These calculated values have been blurred a little, so none is exact.

Here the migration barrier Em in the [1 2 -1] direction for S migration by the interstitial mechanism in LaAlO3 (R-3c, rhombohedral, charge +2) is given by approximate r2SCAN as about 1.50 eV.
Property: binding energy (Fermi energy at the valence band edge, energy cost of separating the pair); system: the In_Zn–V_Zn center in zinc blende SeZn (F-43m, no. 216) (remark: the host may rearrange around In_Zn–v_Zn(+1); the host may rearrange around v_Zn(+1)); approximate HSE06 value: 0.23 eV.
The approximate r2SCAN value of the minimum segregation energy for Pt-doped Ag at 450 K is about 0.10 eV.
Method: approximate r²SCAN+rVV10 with HSE06 band edges; property: band offset VBM(Nd2O2Se) − VBM(Ca3GeO); structure: the Nd2O2Se(0001)/Ca3GeO(110) heterointerface (remark: 4f levels left out); value: -2.25 eV.
For the (+/0) thermodynamic transition level above the valence band edge of Ga on As's site next to Te on As's site in zinc-blende GaAs (F-43m), approximate HSE06 yields -0.27 eV.
The table lists the approximate HSE06 binding energy (Cd_Ga^{-} + Li_Ga^{-} -> (Cd_Ga–Li_Ga)^{2-}, energy cost of separating the pair) for the Cd_Ga–Li_Ga center in wurtzite GaN (P63mc, no. 186) as 0.31 eV.
For the binding energy (Ge_Al^{-} + Zn_Al^{-} -> (Ge_Al–Zn_Al)^{2-}, energy cost of separating the pair) of the Ge_Al–Zn_Al center in wurtzite AlN, approximate PBE0 yields -0.3 eV.
The approximate HSE06 data give the binding energy (C_N^{-} + C_N^{0} -> (C_N–C_N)^{-}, energy cost of separating the pair) for the C_N–C_N center in cubic BN as 0.63 eV.
When the V_Ca–H_i center in CaF2 (Fm-3m, no. 225) is treated with approximate r2SCAN, the binding energy (V_Ca^{2-} + H_i^{+} -> (V_Ca–H_i)^{-}, energy cost of separating the pair) is 2.26 eV.
According to approximate HSE06, the band offset VBM(GaAs) − VBM(Ge) for the interface of GaAs on Ge(001) equals -0.72 eV.
The approximate r2SCAN prediction for the (-/2-) thermodynamic transition level above the valence band edge of the Be_Al–V_As center in B3 AlAs (remark: the host may rearrange around Be_Al–v_As(-2)) is 2.04 eV.
For the AlAsSb (Sb fraction 0.875)/AlGaSb (Al fraction 0.3125) heterojunction, coherently strained to (001)-oriented GaSb, approximate HSE06 + SOC gives the band offset VBM(AlAs0.125Sb0.875) − VBM(Al0.3125Ga0.6875Sb) as about -0.2 eV.
The approximate HSE06 value of the migration barrier for 3D percolation for F migration by the vacancy mechanism in SrTiO3 (I4/mcm, tetragonal, on O's site, paired with a vacancy of O, charge +3) (remark: The guest and the vacancy have formal charges of one sign, so they may repel, and be kept together only by the definition) is about 0.51 eV.
For tin interstitial migration in zinc blende TeZn (q = +2), the approximate HSE06 migration barrier for 3D percolation is about 1.2 eV.
For a system consisting of the Cl_O–N_O center in beta-Ga2O3 (C2/m, no. 12), the approximate HSE06 binding energy (neutral defects, energy cost of separating the pair) is 2.6 eV.
Method: approximate HSE06; property: dopant energy on the Ga sublattice deep inside GaAs, relative to the primary interface site; structure: Cd in place of Ga or In at the interface of In0.5Ga0.5P on GaAs(001) (1.56×10¹⁴ per cm²); value: about 0.06 eV.
The approximate r²SCAN+rVV10 with HSE06 band edges band offset CBM(GeS) − CBM(PdS2) for the GeS/PdS2 vdW heterojunction is about 0.6 eV.
What does approximate r²SCAN+rVV10 with HSE06 band edges give for the band offset VBM(HfZrO4) − VBM(Sb2TeSe2) of the monoclinic HfZrO4(001) [ferroelectric hafnia (100)]/Sb2TeSe2(0001) heterointerface? -4.07 eV.
